Estimates, from a fitted model

# ML-estimated band gap [electron volts]; ML-estimated Debye temperature [K]; ML-estimated modulus of compression [GPa]; ML-estimated thermal conductivity [W/(cm K)]
Cu2GeSe1.67S1.33: 1.26 272 71 0.0144
TlSb0.9In0.1S2: 1.70 151 20 0.0068
neodymium erbium europium oxide (NdEr$_{1.2}$Eu$_{1.8}$O$_{6}$): 3.60 370 140 0.0317
AgSc0.9Ga0.1Se2: 1.30 218 61 0.0070
Pd$_{0.97}$Pt$_{0.03}$SeS: 0.62 222 43 0.135
Na$_{1.88}$CuAg$_{0.12}$SbS$_{3}$: 1.79 231 29 0.0063
K$_{2}$TeReWO$_{8}$: 2.91 232 35 0.0132
N$_{2}$SeZr$_{2}$: 2.52 455 160 0.099
Li2MoSnO6: 3.31 489 100 0.0320
NdAgCl4: 4.55 191 39 0.0057
SiS$_{3}$: 2.99 237 13 0.0404
Au$_{2}$Bi$_{3}$Se$_{7}$I: 0.75 146 35 0.00472
calcium niobium silver oxide (Ca$_{2}$Nb$_{3}$AgO$_{10}$): 3.31 436 130 0.0130
Cd$_{0.8}$In$_{1.533}$Bi$_{0.567}$Te$_{4}$Ag$_{0.1}$: 0.71 156 29 0.0052
Tl$_{0.25}$As$_{0.75}$PPbS$_{4}$: 2.20 195 27 0.0069
Ge$_{2}$AuS$_{2}$Cl$_{3}$: 2.76 144 15 0.0105